Estimated by a model fitted to DFT

1. ferroelectric orthorhombic hafnium dioxide, W-W pair (W_Hf–W_Hf): surrogate HSE06 E_b (Fermi energy at mid-gap, isolated defects minus complex) 0.26 eV